Estimates from a network trained on simulations (not first-principles results):

We ran ML-r2SCAN+U+rVV10 on LaY15Mo16O48 [#8] and found that its hole mass is 7 m_e.
When Na3Y2Ge2As4PO21 [#14] is calculated with ML-DFT-r2SCAN, the hole mass is 15 m_e.
When nickel tellurite [#12] is calculated with ML-r2SCAN+U+rVV10, the hole mass is 3.0 m_e.
We ran ML-DFT-r2SCAN on PbZrTiSnO6 [#54] and found that its hole mass is 1.4 m_e.
We ran ML-DFT-r2SCAN on LiY2FeO6 [#14] and found that its hole mass is 4 m_e.
We ran ML-DFT-r2SCAN on Ca3Ag2H8 [#2] and found that its hole mass is 1.0 m_e.
When KV2O5 [#31] is calculated with ML-r2SCAN+U, the hole mass is 11 m_e.
We ran ML-r2SCAN+U+rVV10 on NaUBr6 [#8] and found that its hole mass is 8 m_e.